Approximate values from a learned model (not calculations)

Crystal & Space group & System & Functional & Remark & Result \\
\hline
Ca$_{2}$CuSb$_{3}$ & P$\bar{4}$m2 & - & ML-GGA-PBEsol & - & compression modulus 51 GPa \\
AgZnAlTe$_{3}$ & Cm & palladium replacing silver & ML-HSE & further charges may be stable & transition level ε(+1/0) measured from the VBM 0.1 eV \\
monolayer GaSe on TaC(100) & - & - & ML-r2SCAN+rVV10 & - & unrelaxed separation energy per unit area 0.6 J m⁻² \\
NdTbGaAlO6 & P-1 & - & ML-r²SCAN & - & ε$_{s}$ 19 \\
TiV$_{2}$O$_{6}$ & P4$_{2}$/mnm & - & ML-r2SCAN+U and HSE06 & - & clamped-ion dielectric permittivity ε(∞) 7.1 \\
melt-quenched amorphous Hf$_{16}$Ta$_{14}$Si$_{18}$N$_{52}$ & - & - & ML-r²SCAN & a learned potential made the glass; the modulus is about 15% above a fully relaxed glass's & E 175 GPa \\
RhIn on O-terminated diamond(001) & - & - & ML-r²SCAN & - & interfacial energy -1.6 J m⁻² \\
NaSb$_{0.25}$Nb$_{0.75}$O$_{3}$–CaSnO$_{3}$ heterointerface, (001) orientation, at the in-plane lattice constant of LaAl$_{0.25}$Sc$_{0.75}$O$_{3}$ & - & - & an ML model of a dielectric-dependent hybrid with spin–orbit coupling & this method failed a lab check & conduction band offset (CaSnO$_{3}$ relative to NaNb$_{0.75}$Sb$_{0.25}$O$_{3}$) 0.7 eV \\
TlAsO$_{2}$NH & R$\bar{3}$ & - & ML-r²SCAN & - & shear modulus 8 GPa \\
Ca$_{5}$Al$_{6}$Nb$_{4}$O$_{24}$ & I4$_{1}$22 & - & ML-HSE & - & clamped-ion dielectric permittivity ε(∞) 3.5 \\
CoGaO3 & Cmcm & - & ML-r2SCAN+U & - & estimated band gap 2.4 eV \\
P-31m Ta2N(0001) on R-3m MgCN2(01-12), fit 2 & - & - & ML-r2SCAN+rVV10 with HSE06 band edges & this method failed a lab check & electron barrier height 1.9 eV \\
Ca$_{4}$Bi$_{2}$O$_{9}$ & R$\bar{3}$c & - & ML-r²SCAN & - & m$_{h}$ 5 m_e \\
La(111)–HfSiO$_{4}$(100) interface & - & - & ML-r2SCAN+rVV10 & this method failed a lab check & work of interfacial separation per unit area 1.3 J m⁻² \\
Tb$_{3}$CuSiSe$_{7}$ & P6$_{3}$ & interstitial hydrogen atom, in the growth regime where the defect forms most readily & ML-r2SCAN with HSE06 band edges & further charges may be stable & defect formation energy at mid-gap 1.8 eV \\
amorphous SiO$_{2}$/HfO$_{2}$ stack with an oxide layer whose cations are 75% polonium and 25% magnesium & - & - & ML-r²SCAN & a learned potential made the glass; this method failed a lab check; the HfO2 is largely crystalline & shift in threshold voltage -0.78 V \\
Nb (columbium) & - & single copper impurity atom & ML-r²SCAN & - & enthalpy of dissolution of the solute from its elemental form 0.5 eV \\
K3GdBr6 & P21/c & (100) surface & ML-r²SCAN & - & ionization energy 6.7 eV \\
Pb$_{3}$MnTe$_{4}$ & Pm$\bar{3}$m & tellurium diffusing interstitially, path: the easiest & ML-r2SCAN on a learned potential's paths & - & barrier height for migration 0.2 eV \\
YZr$_{3}$C$_{3}$NO$_{16}$(010) surface & Pbcm & - & ML-r²SCAN & - & surface energy γ 0.7 J m⁻² \\
Hf4NbN5 & P-6m2 & - & ML-r²SCAN & - & estimated band gap 0.0 eV \\
CaBi$_{2}$Cu$_{4}$ & I4/mmm & - & ML-r²SCAN & - & E$_{form}$ -0.1 eV/atom \\
VS$_{2}$/WSe$_{2}$ monolayer & - & - & ML-r2SCAN+rVV10 with HSE06 band edges & this method failed a lab check & electron barrier height 1.7 eV \\
BaYTe2O4 & #10 & - & ML-r²SCAN & - & shear modulus 26 GPa \\